Crystal & Symmetry & System & Functional & Remark & Result \\
\hline
ordered CdSe$_{0.875}$Te$_{0.125}$ & F-43m & at 300 K & ML-r2SCAN & - & isotope-pure lattice thermal conductivity (LTC) 4.7 W/m·K \\
PtTiO4 & C2/m & Ti vacancy & ML-HSE06 & further charges may be stable & E(-/0) - E$_{VBM}$ 1.10 eV \\
Sc$_{2}$BiSb(10-10) surface & P6$_{3}$/mmc & - & ML-RPBE & - & DFT (RPBE) adsorption energy for C* 3.40 eV \\
CsCdBe2AlTe5 & P1 & - & ML-r2SCAN+rVV10 & - & rigidity modulus 17.3 GPa \\